# A fitted model's guesses for real and hypothetical materials (not simulated directly)

Calculations on CaMnAl2As3 (I4mm) with ML-r²SCAN yield a plasma frequency of 2.32 eV.

Calculations on SrCa2Se3 (P-3m1) with ML-r2SCAN+rVV10 yield a predicted band gap of 2.46 eV.

With ML-r2SCAN+rVV10, we obtain for melt-quenched amorphous Ti0.54Si0.46OxNy (N/(N+O) = 0.13) (remark: a learned potential made the glass) a density ρ of 3.17 g/cm^3.

Calculations on BeHf2O5 (Cmcm) with ML-HSE yield a low-frequency dielectric constant of 12.8.

Calculations on HgTiOsSe6 (C2/c) (T/K = 300) with ML-r²SCAN yield a phonon thermal conductivity of the isotopically pure crystal of 1.37 W/(m K).

With ML-r²SCAN, we obtain for melt-quenched amorphous SrO-Y2O3-Ta2O5 (17.8 mol% Y2O3 and 13.8 mol% Ta2O5, balance SrO) (remark: a learned potential made the glass) a formation energy of -3.20 eV atom⁻¹.

Calculations on ZnAl2O4 (Fd-3m) with ML-r2SCAN+rVV10 yield an isotropic average of the lattice thermal conductivity tensor at 300 K without isotopic disorder (phonon Boltzmann equation, r2SCAN meta-GGA) of 32.0 W/(m K).

Calculations on Rb2GeAsSe5 (Cm) with ML-r2SCAN+rVV10 yield a predicted band gap of 1.33 eV.